Rough figures, taken from calculations and perturbed at random

{"compound": "zinc blende Si₀.₅Ge₀.₅", "system": "Ge-site vacancy paired with a H interstitial defect, chemically ordered alloy", "method": "approximate hybrid DFT (HSE06)", "remark": "v_Ge–H_i(-1) can rearrange into a lower defect; v_Ge–H_i(-2) can rearrange into a lower defect", "(-/2-) defect level above the top of the valence band [eV]": 1.16}
{"compound": "monoclinic HfO2", "space_group": "P21/c", "system": "Mg on Hf's site next to a vacancy of O", "method": "approximate hybrid DFT (HSE06)", "(0/-) defect level above the top of the valence band [eV]": 4.45}
{"compound": "beta-Ga₂O₃", "system": "substitutional Ca impurity at the Ga site paired with a substitutional Cl impurity at the O site", "method": "approximate hybrid DFT (HSE06)", "(+/0) defect level above the top of the valence band [eV]": 0.49}
{"compound": "h-BN", "space_group": "P63/mmc", "system": "B vacancy", "method": "approximate hybrid DFT (HSE06)", "remark": "v_B(-3) may not be converged; v_B can rearrange into a lower defect", "(2-/3-) defect level above the top of the valence band [eV]": 4.77}
{"compound": "4H-SiC", "space_group": "P63mc", "system": "vanadium (V, which isn't a vacancy) on Si's site next to interstitial F", "method": "approximate hybrid DFT (HSE06)", "(+/0) defect level above the top of the valence band [eV]": 1.04}
{"compound": "monoclinic ZrO₂", "system": "substitutional Cl impurity at the O site paired with a substitutional Nb impurity at the Zr site", "method": "approximate hybrid DFT (HSE06)", "(+/0) defect level above the top of the valence band [eV]": 3.67}
{"compound": "molybdenite (MoS₂)", "space_group": "P6₃/mmc", "system": "substitutional O impurity at the S site paired with a Mo-site vacancy", "method": "approximate hybrid DFT (HSE06)", "(-/2-) defect level above the top of the valence band [eV]": 0.93}
{"compound": "beta-Si3N4", "space_group": "P63/m", "system": "B on Si's site next to interstitial O", "method": "approximate hybrid DFT (HSE06)", "remark": "the host may rearrange around B_Si–O_i(-3); B_Si–O_i can rearrange into a lower defect", "(-/3-) defect level above the top of the valence band [eV]": 2.54}
{"compound": "α-Al₂O₃", "space_group": "R3̄c", "system": "substitutional C impurity at the Al site paired with a substitutional C impurity at the Al site", "method": "approximate hybrid DFT (HSE06)", "remark": "the host may rearrange around C_Al–C_Al(0); C_Al–C_Al(0) may not be converged", "(0/2-) defect level above the top of the valence band [eV]": 5.12}
{"compound": "ordered Hf₀.₅Zr₀.₅O₂", "space_group": "Pc", "system": "substitutional Si impurity at the Hf site paired with an O-site vacancy, chemically ordered alloy", "method": "approximate hybrid DFT (HSE06)", "(2+/0) defect level above the top of the valence band [eV]": 4.47}
{"compound": "InGaZnO₄", "space_group": "P2/m", "system": "substitutional Li impurity at the Zn site paired with a substitutional Si impurity at the Ga site, chemically ordered alloy", "method": "approximate hybrid DFT (HSE06)", "(+/0) defect level above the top of the valence band [eV]": 0.38}
{"compound": "zinc-blende AlAs", "space_group": "F-43m", "system": "O on As's site next to interstitial H", "method": "approximate hybrid DFT (HSE06)", "(2+/0) defect level above the top of the valence band [eV]": 0.21}
{"compound": "anatase TiO₂", "system": "O-site vacancy paired with an O-site vacancy", "method": "approximate hybrid DFT (HSE06)", "remark": "the host may rearrange around v_O–v_O(+3); at or just beyond a band edge in HSE06", "(4+/3+) defect level above the top of the valence band [eV]": 3.58}
{"compound": "zircon-type HfSiO₄", "system": "substitutional N impurity at the O site paired with a substitutional Ti impurity at the Hf site", "method": "approximate hybrid DFT (HSE06)", "(2-/3-) defect level above the top of the valence band [eV]": 7.31}
{"compound": "α-quartz SiO₂", "space_group": "P3₂21", "system": "substitutional F impurity at the O site paired with a Si-site vacancy", "method": "approximate hybrid DFT (HSE06)", "remark": "F_O–v_Si(-3) may not be converged", "(2-/3-) defect level above the top of the valence band [eV]": 5.26}
{"compound": "CaF₂", "space_group": "Fm3̄m", "system": "Ca-site vacancy paired with a F-site vacancy", "method": "approximate hybrid DFT (HSE06)", "remark": "the host may rearrange around v_Ca–v_F(+2); a lower state of v_Ca–v_F(+2) may be missing; the host may rearrange around v_Ca–v_F(+1)", "(2+/+) defect level above the top of the valence band [eV]": 0.59}